# Predictions of a model fitted to DFT for known or invented materials

Crystal	Symmetry	Theory	Remark	Estimated VBM–CBM gap [eV]
RaTe3	P42/ncm	ML-HSE	-	1.4
ScZrSb2	Pmma	ML-HSE	-	0.0
Cs2Zn3Sb4S11	Pna21	ML-HSE	-	2.6
C28H20CoN8O12	C2	ML-HSE	-	3.2
C18H32O22Y2	P-1	ML-HSE	-	4.8
CsNa(NO3)2	P212121	ML-GW (G0W0 from r²SCAN)	-	8.0
FrLiLa2O4	Cmcm	ML-HSE	-	4.5
vacancy-ordered double perovskite Cs2ZrI6	-	ML-HSE	-	2.6
C7H9AgF4O4S2	P-1	ML-HSE	-	4.3
Fr4PdO4	I4/m	ML-HSE	-	1.3
Li2HfZr2Se6	C2/m	ML-HSE	-	0.0
NaCaP9	P-1	ML-HSE	-	1.7
Ca3FeCoO6	P-1	ML-HSE	-	2.9
C13H15O4P	P21	ML-HSE	-	4.8
K3SmSb2	Ibam	ML-HSE	4f levels left out	1.7
InGaAg2Se2S2	P21/c	ML-HSE06 with spin-orbit coupling	-	1.5
C6H8Br2N4	C2/c	ML-HSE	-	4.2
K2U2PuS6	C2/m	ML-HSE	-	0.2
CuMn3Cr2(AsO4)6	P1	ML-HSE	-	2.0
RbTlSb2F11	P1	ML-HSE	-	3.9
La2Ge2Te5	P-3	ML-HSE	-	1.4
Ba2Mo3As3	P-6m2	ML-HSE	-	0.0
NaH	Fm-3m	ML-HSE	-	4.8
Cs3SnF5	Ibam	ML-HSE	-	4.4